ML-r2SCAN on a learned potential's paths predicts that tellurium diffusion via vacancies in Tl2Bi2Te (thallium bismuth telluride) (R-3m, #166) (path: the easiest) has a diffusion barrier of 1.19 eV. ML-r2SCAN on a learned potential's paths gives ruthenium diffusion via vacancies in NiRu4 intermetallic (I4/m, #87) (path: the easiest) a diffusion barrier of 1.84 eV. ML-HSE06 on a learned potential's paths predicts that diffusion of interstitial hydrogen in C17H17BrO3 (P-1, #2) (ion charge: 2, path: the easiest) has a diffusion barrier of 0.57 eV. ML-r2SCAN on a learned potential's paths predicts that diffusion of interstitial potassium in KBr·H2O (Cmcm, #63) (ion charge: 1, path: the easiest) has a diffusion barrier of 0.24 eV. ML-r2SCAN on a learned potential's paths predicts that diffusion of interstitial silicon in TaSi2 (tantalum silicide) (P6_422, #181) (path: the easiest) has a diffusion barrier of 0.56 eV. ML-HSE06 on a learned potential's paths gives nickel diffusion via vacancies in As2Ni3S8 (Pbcn, #60) (ion charge: 2, path: the easiest) a diffusion barrier of 1.26 eV. ML-r2SCAN on a learned potential's paths gives yttrium diffusion via vacancies in Na3Pr2YO6 (sodium praseodymium yttrium oxide) (C2/m, #12) (ion charge: 2, path: the easiest) a diffusion barrier of 2.66 eV. ML-r2SCAN on a learned potential's paths predicts that copper diffusion via vacancies in CuLiS2 (copper lithium sulfide) (P-4m2, #115) (ion charge: 1, path: the easiest) has a diffusion barrier of 0.74 eV. ML-r2SCAN on a learned potential's paths gives diffusion of interstitial iridium in TmIrSn intermetallic (P-62m, #189) (path: the easiest) a diffusion barrier of 0.68 eV. ML-r2SCAN on a learned potential's paths predicts that diffusion of interstitial scandium in BiScSe3 (bismuth scandium selenide) (R3c, #161) (ion charge: 3, path: the easiest) has a diffusion barrier of 1.58 eV. ML-r2SCAN on a learned potential's paths gives barium diffusion via vacancies in Ba8OSe7 (F-43m, #216) (ion charge: 2, path: the easiest) a diffusion barrier of 1.04 eV. ML-r2SCAN on a learned potential's paths predicts that diffusion of interstitial gallium in Pu5Ga3 intermetallic (I4/mcm, #140) (path: the easiest) has a diffusion barrier of 0.38 eV. ML-r2SCAN on a learned potential's paths gives O migration by the vacancy mechanism in ZrO2 (Pbca) (charge: -2, path: the easiest) a diffusion barrier of 0.72 eV. ML-r2SCAN on a learned potential's paths gives nitrogen diffusion via vacancies in Hf7WN8 (hafnium tungsten nitride) (Fm-3m, #225) (path: the easiest) a diffusion barrier of 2.98 eV. ML-r2SCAN on a learned potential's paths predicts that diffusion of interstitial strontium in CaO15Sr3Ta2Ti3 (I-4, #82) (ion charge: 2, path: the easiest) has a diffusion barrier of 0.94 eV. ML-r2SCAN+U on a learned potential's paths gives Ba migration by the vacancy mechanism in Ba3Ni2O7 (I4/mmm) (charge: 2, path: the easiest) a diffusion barrier of 2.04 eV.